Estimates for ideal, clean interfaces

ML-estimated r2SCAN+rVV10 predicts that P63/mmc Ti(10-10) on Fm-3m Al(111) has a work per unit area to separate the interface into two free surfaces of 3.6 J/m².